ordered CsPbI₀.₅Cl₂.₅ (#38) / ML-r²SCAN + SOC / spin splitting ΔEVB: 18.65 meV
ScAs5O14 (P21) / ML-r²SCAN + SOC / spin splitting ΔEVB: 0.00 meV